Every entry in this file is a machine-learned estimate of what the listed functional would return, not a calculated or measured result. Some random noise has been added.

The predicted association energy (energy released on pairing, with all species neutral) for an interstitial O atom directly beside an extra O atom between lattice sites in bixbyite Sc2O3, using ML-HSE06, is 0.1 eV.
The ML-HSE06 functional places the pairwise binding energy for a defect pair in zinc-blende GaAs with a single Si atom replacing As next to the Ti_i defect (remark: all defects neutral) at 2.2 eV.
Result for the Ge-on-Mo substitution immediately neighbouring the V_Mo defect in bulk 2H-MoS2, ML-HSE06 level, pair binding energy (neutral charge states, negative if unbound): 1.0 eV.
Density functional theory with ML-HSE06 puts the neutral-pair binding energy for interstitial Au directly beside the O_N substitutional defect in GaN (P63mc) at 1.69 eV.
ML-HSE06 predicts the pair binding energy (energy of the isolated neutral defects minus that of the neutral pair) for a defect pair in zinc-blende InP with one Na atom in place of a host In atom next to substitutional O on the P site to be 2.3 eV.
The ML-HSE06 pair binding energy (neutral charge states, negative if unbound) for substitutional Ca on the Ce site in the first coordination shell of an interstitial Ti atom in fluorite CeO2 is 3.7 eV.
Within the ML-HSE06 approximation, the pair dissociation energy (energy needed to split the neutral pair into isolated neutral defects) for a pair of adjacent defects in zinc-blende ZnSe comprising an interstitial Nb atom and Ti on the Zn sublattice takes the value 2.3 eV.
ML-HSE06 puts the binding energy (drop in energy from two distant neutral defects to one neutral pair) for a single Li interstitial next to N on the O sublattice in LaAlO3 (R-3c) at 3.4 eV.
In the case of Ag occupying one Al site and the As_N substitutional defect in adjacent positions in the AlN lattice, the complex binding energy (sum of the two neutral formation energies minus that of the neutral pair) from ML-HSE06 is 1.31 eV.
ML-HSE06 puts the defect-defect binding energy for the nearest-neighbour configuration of one Si atom in place of a host Te atom and an extra Ag atom between lattice sites in CdTe (F-43m) (remark: all defects neutral) at 1.9 eV.
The predicted defect-pair binding energy (all species neutral, positive for attraction) for one Mn atom in an interstitial position directly beside Cl occupying one N site in wurtzite GaN, using ML-HSE06, is 0.8 eV.
The ML-HSE06 prediction for the pairing energy (isolated neutral defects minus neutral pair, positive if bound) of the V_O defect immediately neighbouring the Au-on-Sr substitution in tetragonal SrTiO3 is about 3.3 eV.
Evaluating the binding energy (separated minus paired, all defects neutral) for the first-neighbour pair formed by Si on the O sublattice and Sb substituting for Ge in rutile GeO2 with ML-HSE06 gives 0.9 eV.
For zinc-blende ZnTe containing interstitial Al and the Ni-on-Zn substitution as nearest neighbours (remark: all defects neutral), ML-HSE06 gives the pairwise binding energy as 1.87 eV.
Checked the ML-HSE06 pair stabilization energy (energy saved by combining two neutral defects into a neutral complex) for substitutional Cu and a single Al interstitial in adjacent positions in the diamond lattice and got 5.1 eV.
Using ML-HSE06, we find that the neutral-state binding energy for a complex of interstitial Cr and an interstitial Mo atom at nearest-neighbour separation in anatase TiO2 is 0.6 eV.
For the complex binding energy (sum of the two neutral formation energies minus that of the neutral pair) for a complex of interstitial O and one Zr atom in place of a host In atom at nearest-neighbour separation in zinc-blende InP, the ML-HSE06 value is about 1.5 eV.
Using ML-HSE06, we find that the pairing energy (isolated neutral defects minus neutral pair, positive if bound) for a pair of adjacent defects in zinc-blende InP comprising Sc occupying one In site and Se at a site normally held by P is about 0.56 eV.
